Estimated by a model fitted to DFT

When the Mg_Hf-Ni_Hf complex in o-HfO2 (Pca21) is calculated with ML-predicted HSE06 (remark: shallow levels aren't counted), the -1/-2 charge-state transition energy above the VBM is 1.62 eV.